Predictions of a model fitted to DFT for possibly hypothetical materials (not calculations):

## Rb2Hg5F12 (I4/mmm)
ML-HSE06 results
estimated band gap: 2.79 eV

## Fe4Si2Ni6Pb3 (R3m)
ML-HSE06 results
estimated band gap: 0.00 eV

## W2Si3N3O4 (Ama2)
ML-HSE06 results
estimated band gap: 1.60 eV

## Rb2ZrSe4 (C2/m)
ML-HSE06 results
estimated band gap: 2.01 eV

## KNa3U2HgBr14 (P2/m)
ML-HSE06 results
estimated band gap: 2.58 eV

## CsY5S8 (C2/m)
ML-HSE06 results
estimated band gap: 3.09 eV

## BaCaSe4O10 (P1)
ML-HSE06 results
estimated band gap: 4.95 eV

## Na2MgRuH6 (Fm-3m)
ML-G0W0 with spin-orbit coupling results
estimated band gap: 4.46 eV